Throughout this document, values are a machine-learned model's estimates of what the named functional would produce, not calculations or measurements. Some random noise has been added.

For substitutional Sn where Y2In (relaxed from COD 1539401) meets Si(100) (remark: an idealized interface), the ML-estimated r2SCAN interface segregation energy (lowest-energy interface site minus semiconductor bulk site) is 0.0 eV.
The relaxed separation energy per unit area obtained with ML-estimated r2SCAN for an interface holding 2.1 atoms/nm² of O between Ir(111) and TaN(001) (rock salt structure) (remark: not checked against measurements) is 2.7 J/m².
For the NiAl(110)/NiSi(111) (MnP type) interface with 4.4 atoms/nm² of B (remark: this method has passed no lab check, and failed one on pairs that react), the work of adhesion (energy per area to part the interface into relaxed surfaces, leaving the impurity where the energy is lower) at the ML-estimated r2SCAN+rVV10 level of theory is 3.10 J/m².
The entry for a S–Pd defect pair (S_{Te}–Pd_{i}) in cubic zinc telluride records the ML-estimated HSE06 binding energy (positive if they attract) (between neutral defects) as 0.20 eV.
Property: segregation energy (final minus initial energy as the dopant leaves the semiconductor interior for the best interface site); system: an interstitial O atom where ScCu2Ga (relaxed from COD 1524876) meets Ge(100) (remark: an idealized interface); ML-estimated r2SCAN value: -2.70 eV.
The bulk-to-interface segregation energy obtained with ML-estimated r2SCAN for a single N interstitial at the Ge(110) face beneath a layer of TiN (rock salt) (remark: an idealized interface) is -3.15 eV.
We report the ML-estimated r2SCAN+rVV10 impurity-modified work of separation for the Co(0001)/ZrO2(101) (tetragonal zirconia structure) interface with an amount of F equivalent to 0.56 ML (remark: this method failed a lab check: a work of adhesion's change between two substrates) as 1.17 J/m².
Our ML-estimated r2SCAN estimate of the bulk-to-interface segregation energy for S on the Si sublattice where Sn meets Si(111) (remark: an idealized interface) is about -1.99 eV.
ML-estimated HSE06 pair binding energy for neutral defects (positive means attraction) for Ni(Ge)-Na(Si) in zinc-blende Si0.5Ge0.5 (#216, ordered alloy): about 1.8 eV.
ML-estimated r2SCAN | the interface between Rh(111) and Li2CO3(001) (zabuyelite type) containing O at 6.1 atoms per nm² (remark: not checked against measurements) | relaxed work of separation (impurity left on the energetically preferred surface) | 0.4 J/m²
The value we adopt for the ML-estimated r2SCAN+rVV10 work of separation (relaxed separated slabs minus the joined interface, per unit area, with the impurity on its preferred side) of an interface holding O at 5.3 atoms per nm² between Cu(111) and MoSi-terminated Mo3Si(001) (A15 type) (remark: this method has passed no lab check, and failed one on pairs that react) is 2.1 J/m².
ML-estimated HSE06 binding energy (separated minus paired, all defects neutral) for MoTe2 monolayer with an adsorbed Na atom sitting right next to the B adatom: about 1.2 eV.
The ML-estimated r2SCAN separation energy per unit area (after relaxation, impurity kept on the side that minimizes the energy) for the Au(111)/Ti-terminated PbTiO3(100) (tetragonal perovskite type) boundary decorated with 0.67 ML of S (remark: not checked against measurements) is 0.18 J/m².
